| crystal | symmetry | method | shear modulus of elasticity [GPa] |
|---|---|---|---|
| Nb9CoRu3 | P-3m1 | ML-DFT-r2SCAN | 88 |
| SrO2Tl2 | Pnma | ML-DFT-r2SCAN | 13.3 |
| SrRhTeO6 | P-31c | ML-r2SCAN+U+rVV10 | 46.1 |
| FeCu19Pd9Pt6 | Fddd | ML-DFT-r2SCAN | 59 |